Machine-learning estimates for materials that may not exist.

Ba2NdSbO6 (P21/c), (010) surface, from the bulk band edges by ML-hybrid DFT (HSE06) (remark: 4f levels left out) -> ionization energy 6.79 eV